Machine-learning estimates, not calculations

cubic TaC(100) on top of cubic PbTiO₃(100)
functional: ML-predicted r2SCAN+rVV10
remark: this method failed a lab check: work of separation
work of separation W_sep: 1.51 J/m^2

YPO₄(100) covered by Ba(110)
functional: ML-predicted r2SCAN+rVV10
remark: this method failed a lab check: a work of adhesion's change between two substrates
work of separation W_sep: 0.94 J/m^2

cubic AuZn(110) on top of cementite-type Cr₃C(011)
functional: ML-predicted r2SCAN+rVV10
work of separation W_sep: 3.63 J/m^2

tetragonal NbTe₄(100) on top of wurtz-stannite AgCd₂GaS₄(110)
functional: ML-predicted r2SCAN+rVV10
remark: this method failed a lab check: work of separation
work of separation W_sep: 0.34 J/m^2

hexagonal LaGa₂(101̄1) on top of orthorhombic Rh₂S₃(100)
functional: ML-predicted r2SCAN+rVV10
remark: this method failed a lab check: work of separation
work of separation W_sep: 2.04 J/m^2

Fm-3m Co2MnSi(111) on I4/mcm Hf2Si(001)
functional: ML-predicted r2SCAN+rVV10
work of separation W_sep: 4.59 J/m^2

tetragonal Pt₃Ge(101) on top of tetragonal MgF₂(101)
functional: ML-predicted r2SCAN+rVV10
remark: this method failed a lab check: work of separation
work of separation W_sep: 0.6 J/m^2

Cmcm Pd3S(110) on Pmmn Ag3Sn(001)
functional: ML-predicted r2SCAN+rVV10
work of separation W_sep: 2.55 J/m^2